{"formula": "Nb3Mo on an a-ZrO2 substrate, interfacial oxygen 7 nm⁻²", "xc": "ML-r²SCAN", "remark": "a learned potential made the glass; this method failed a lab check", "effective work function [eV]": 4.14}
{"formula": "MnV2O6", "sg": "C2/c", "xc": "ML-r2SCAN+U and HSE06", "electronic contribution to the dielectric constant": 3.99}